ML-r²SCAN predicts that Ta3Cd/a-ZrO2 (remark: a learned potential made the glass) has an unrelaxed Wad of 1.80 J/m^2.